According to ML-r2SCAN, amorphous Si₀.₅₅Mg₀.₃₅Ti₀.₁OxNy (N/(N+O) = 0.65) (remark: a learned potential made the glass) has a static dielectric constant of 10.6.
According to ML-r2SCAN, amorphous Ga52S31Se17 (remark: a learned potential made the glass) has a static dielectric constant of 12.9.
At the ML-r2SCAN level, amorphous Hf93Cu7 oxide (remark: a learned potential made the glass) shows a static dielectric constant of 19.3.
At the ML-r2SCAN level, amorphous Si₀.₆₈Zr₀.₃₂O₂ (remark: a learned potential made the glass) shows a static dielectric constant of 7.09.
According to ML-r2SCAN, amorphous Ge₄₆Se₂₇Si₃Te₂₄ (remark: a learned potential made the glass) has a static dielectric constant of 23.6.
According to ML-r2SCAN, amorphous Si₀.₈₉Zr₀.₁₁OxNy (N/(N+O) = 0.15) (remark: a learned potential made the glass) has a static dielectric constant of 5.37.
At the ML-r2SCAN level, amorphous Si₀.₆B₀.₂₈Mg₀.₁₂OxNy (N/(N+O) = 0.06) (remark: a learned potential made the glass) shows a static dielectric constant of 4.52.
According to ML-r2SCAN, amorphous Si70B21Fe5Mg4 oxide (remark: a learned potential made the glass) has a static dielectric constant of 4.03.
According to ML-r2SCAN, amorphous Bi50Te33Se17 (remark: a learned potential made the glass) has a static dielectric constant of 37.4.
At the ML-r2SCAN level, amorphous Si₀.₇₈H₀.₂₂ (2.067 g/cm3) (remark: a learned potential made the glass) shows a static dielectric constant of 13.0.
According to ML-r2SCAN, amorphous Zr50Ti31Si19 oxide (remark: a learned potential made the glass) has a static dielectric constant of 19.1.
According to ML-r2SCAN, amorphous Sr₀.₈₄W₀.₁Y₀.₀₆OxNy (N/(N+O) = 0.29) (remark: a learned potential made the glass) has a static dielectric constant of 15.1.